# Values estimated by a neural network for known or invented materials

ML-r2SCAN with HSE06 band edges run on AgGeSiP3 in Cm, Al on Si's site (remark: further charges may be stable) finished: transition level above valence band (0/-1) = 0.04 eV
ML-r2SCAN with HSE06 band edges run on Sr2NbN3 in C2/c, Li_Sr center (remark: further charges may be stable) finished: transition level above valence band (0/-1) = 0.46 eV
ML-r2SCAN+rVV10 with HSE06 band edges run on HgMn3Se4 in Pmn21, N on Se's site (remark: further charges may be stable) finished: transition level above valence band (0/-1) = 0.26 eV
ML-DFT-HSE06 run on Sr2SnO4 in Cmce, Al on Sn's site (remark: further charges may be stable) finished: transition level above valence band (0/-1) = 1.04 eV
ML-DFT-HSE06 run on Cd8Te7Se in F-43m, Li on Cd's site (remark: further charges may be stable) finished: transition level above valence band (0/-1) = 0.05 eV
ML-DFT-HSE06 run on FeTe2 in Pnnm, N on Te's site (remark: further charges may be stable) finished: transition level above valence band (0/-1) = 0.64 eV
ML-DFT-HSE06 run on Cd3(AsO4)2 in P21/c, N on O's site (remark: further charges may be stable) finished: transition level above valence band (0/-1) = 2.07 eV
ML-r2SCAN+rVV10 with HSE06 band edges run on Zn4(P2S6)3 in C2/m, Te_S center (remark: further charges may be stable) finished: transition level above valence band (0/-1) = 2.49 eV
ML-DFT-HSE06 run on Ca2CuO2Cl in R-3m, Ti_Cl center (remark: further charges may be stable) finished: transition level above valence band (0/-1) = 2.83 eV
ML-DD-RSH-CAM run on LiTl2S3Cl in P2_1/m, Pb_Tl center (remark: further charges may be stable) finished: transition level above valence band (0/-1) = 1.63 eV
ML-DFT-HSE06 run on orthorhombic Sc2W3O12, F_O center (remark: further charges may be stable) finished: transition level above valence band (0/-1) = 5.42 eV
ML-r2SCAN with HSE06 band edges run on C13H15ClN2O in P2_1, Se_Cl center (remark: further charges may be stable) finished: transition level above valence band (0/-1) = 2.50 eV
ML-r2SCAN with HSE06 band edges run on KCuO2 in C2/c, K vacancy (remark: further charges may be stable) finished: transition level above valence band (0/-1) = 1.00 eV
ML-DFT-HSE06 run on Ca2AgBiS4 in Fmm2, Li_Ca center (remark: further charges may be stable) finished: transition level above valence band (0/-1) = 0.01 eV
ML-DD-RSH-CAM run on Sr2YSbO6 in P2_1/c, Ca_Sr center (remark: further charges may be stable) finished: transition level above valence band (0/-1) = 6.38 eV
ML-DFT-HSE06 run on MgCdO2 in Cm, N_O center (remark: further charges may be stable) finished: transition level above valence band (0/-1) = 2.06 eV
ML-DFT-HSE06 run on PrTa3O9 in Pnma, W_Ta center (remark: further charges may be stable; 4f levels left out) finished: transition level above valence band (0/-1) = 3.55 eV
ML-r2SCAN with HSE06 band edges run on Cu2HfTe2Se in C2/m, As_Te center (remark: further charges may be stable) finished: transition level above valence band (0/-1) = 0.00 eV
ML-r2SCAN+rVV10 with HSE06 band edges run on YSiTe3 in R-3, Si_Te center (remark: further charges may be stable) finished: transition level above valence band (0/-1) = 1.06 eV
ML-r2SCAN with HSE06 band edges run on Li5InO4 in P2/m, In_Li center (remark: further charges may be stable) finished: transition level above valence band (0/-1) = 4.44 eV
ML-DFT-HSE06 run on C-type Nd2O3, Cl_O center (remark: further charges may be stable; 4f levels left out) finished: transition level above valence band (0/-1) = 4.95 eV
ML-r2SCAN+rVV10 with HSE06 band edges run on InSbS in C2/m, N_S center (remark: further charges may be stable) finished: transition level above valence band (0/-1) = 0.22 eV
ML-r2SCAN+rVV10 with HSE06 band edges run on C32H28F6N8O4Zn in P-1, V_H center (remark: further charges may be stable) finished: transition level above valence band (0/-1) = 3.56 eV
ML-DD-RSH-CAM run on MgIn2GeN4 in I-42m, V_N center (remark: further charges may be stable) finished: transition level above valence band (0/-1) = 2.67 eV